Machine-learning estimates, not calculations

Formula  Functional  Remark  Result
bcc Ra(100)/wolframite InNbO4(110) junction  surrogate r²SCAN+rVV10  this method failed a lab check: work of separation  work of interfacial separation 2.3 J/m2
bcc Nb(110)/bcc W(110) junction  surrogate r²SCAN+rVV10  -  work of interfacial separation 5.5 J/m2
fcc Rh(100)/orthorhombic AuSn4(110) junction  surrogate r²SCAN+rVV10  -  work of interfacial separation 3.4 J/m2
orthorhombic Cu3Sn(100)/tetragonal InPS4(100) junction  surrogate r²SCAN+rVV10  this method failed a lab check: work of separation  work of interfacial separation 0.7 J/m2
chalcopyrite AgAlTe2(110)/orthorhombic PtO2(010) junction  surrogate r²SCAN+rVV10  -  work of interfacial separation 1.6 J/m2
B2 TiRe(110)/α-Cr2O3(01-12) junction  surrogate r²SCAN+rVV10  this method failed a lab check: work of separation  work of interfacial separation 3.3 J/m2
hexagonal WC(10-10)/α-Cr2O3(0001) junction  surrogate r²SCAN+rVV10  this method failed a lab check: work of separation  work of interfacial separation 1 J/m2
WC-type ZrTe(10-10)/trigonal HfS2(0001) junction  surrogate r²SCAN+rVV10  this method failed a lab check: work of separation  work of interfacial separation 0.3 J/m2
cubic InSb(100)/cubic CaS(100) junction  surrogate r²SCAN+rVV10  -  work of interfacial separation 0.4 J/m2
monoclinic HfTe3(001)/trigonal La2O2S(01-11) junction  surrogate r²SCAN+rVV10  this method failed a lab check: work of separation  work of interfacial separation 0.5 J/m2
monoclinic Pd5B2(100)/rhombohedral SrSn2As2(0001) junction  surrogate r²SCAN+rVV10  -  work of interfacial separation 1.8 J/m2
tetragonal WSi2(001)/fcc Cu(111) junction  surrogate r²SCAN+rVV10  -  work of interfacial separation 3.4 J/m2
β′-NbRu(101)/tetragonal TaP(001) junction  surrogate r²SCAN+rVV10  -  work of interfacial separation 4.9 J/m2
hexagonal Zr3Al3C5(0001)/bcc Mo(110) junction  surrogate r²SCAN+rVV10  -  work of interfacial separation 3.3 J/m2
hexagonal YCu5(0001)/cubic ScNiBi(110) junction  surrogate r²SCAN+rVV10  this method failed a lab check: work of separation  work of interfacial separation 2.5 J/m2
hexagonal Ru7B3(0001)/cubic LaRh2(100) junction  surrogate r²SCAN+rVV10  -  work of interfacial separation 3.7 J/m2
R-3m HgIn(10-14) on Fm-3m TbTe(100)  surrogate r²SCAN+rVV10  -  work of interfacial separation 1 J/m2
P-3m1 Ag2F(01-11) on Pnma YCuS2(100)  surrogate r²SCAN+rVV10  this method failed a lab check: work of separation  work of interfacial separation 1.8 J/m2
cubic Mo3Ge(111)/hexagonal Ru(0001) junction  surrogate r²SCAN+rVV10  -  work of interfacial separation 5 J/m2
Pm-3m VTc(111) on Fm-3m TaN(100)  surrogate r²SCAN+rVV10  -  work of interfacial separation 3.7 J/m2
hexagonal AlB2(0001)/orthorhombic ThSe2(001) junction  surrogate r²SCAN+rVV10  this method failed a lab check: work of separation  work of interfacial separation 1 J/m2
tetragonal FePt(101)/trigonal SiO2(10-10) junction  surrogate r²SCAN+rVV10  this method failed a lab check: work of separation  work of interfacial separation 2.1 J/m2
B2 TiTc(100)/tetragonal Mo5Ge3(100) junction  surrogate r²SCAN+rVV10  -  work of interfacial separation 4 J/m2
Sc(0001) deposited on zircon-structured ZrSiO4(101)  surrogate r²SCAN+rVV10  this method failed a lab check: a work of adhesion's change between two substrates  work of separation (WoS) 2.2 J/m2